Estimates, from a fitted model

# ML-estimated work function [eV]; ML-estimated thermal conductivity [W/(m K)]
Sm2Pd3Pt2: 3.8 28.5
Ti0.92Zr0.08C: 4.3 35.4
SrBa2Al2N4: 2.7 1.75
Sm0.7Y0.3: 2.8 7.6
CsNi2N2: 2.1 9.9
Dy2Si2Cd: 3.8 15.8
BaBi2Te4: 4.8 0.78
ZrC0.9009N0.0091: 3.8 34.5
YMo6S8: 5.0 2.35
Zn0.06Ni0.94O (Fm-3m): 5.3 15.7
SbTeCl: 5.2 1.17
La0.92Sr0.08B6: 2.7 87
PbTe0.95S0.05: 4.7 1.76
Ba3Si18H7C4: 4.0 4.14
BiSeCl (P63mc): 5.3 1.02
Li4O23: 6.1 1.93